Predictions of a model fitted to DFT for materials that may not exist

| Formula | Space group | Case | Method | Remark | Result |
|---|---|---|---|---|---|
| C₂H₂N₈O₃Pb | C2/c | - | ML-r2SCAN+rVV10 | - | hole effective mass 4.3 m_e |
| KNaLaNbO₅ | P4/nmm | - | ML-r2SCAN and HSE06 | - | total (electronic + ionic) dielectric constant 13.6 |
| Ca₃WO₆(001) [P2₁/c]/SnO₂(100) [P4₂/mnm], coincidence cell 2 | - | - | ML-r2SCAN+rVV10 with HSE06 band edges | - | valence band offset ΔEv (positive if lower in SnO₂) 0.04 eV |
| a-Nb–B–Lu–O (19.9 at.% Nb, 8.3 at.% B, 3.8 at.% Lu and 67.9 at.% O) | - | - | ML-r2SCAN+rVV10 | a learned potential made the glass | formation energy per atom -2.87 eV/atom |
| Ba₃Sr₈Mg₇Cu₇Pt₈ | Cmcm | - | ML-r2SCAN | - | estimated electronic band gap 0.00 eV |
| Co₅Ag₅Pd₄Pt₂ | P4/mmm | - | ML-r2SCAN | - | ħω_p 5.52 eV |
| CdSnAs₂(100) [I4̄2d]/YN(100) [Fm3̄m] junction | - | - | ML-r2SCAN+rVV10 | this method failed a lab check | interfacial work of separation 0.80 J/m2 |
| K₃Y₃Ge₆Se₁₄S₄ | P4/nbm | - | ML-r2SCAN+rVV10 | - | electron effective mass 0.52 m_e |
| Bi₃GaSe₆ | Cmc2₁ | - | ML-HSE06 | - | estimated electronic band gap 1.46 eV |
| Lu₃Al in contact with a-ZrO₂ | - | - | ML-r2SCAN | a learned potential made the glass | work of adhesion Wad for rigid separation 4.62 J/m2 |
| CoIrSb₆ | Pccm | native iridium interstitial | ML-DD-RSH-CAM | further charges may be stable | (1-/0) CTL above the VBM 0.26 eV |
| monolayer MoS2 on NbSe2 | - | - | ML-r2SCAN+rVV10 with HSE06 band edges | this method failed a lab check | electron Schottky barrier 1.42 eV |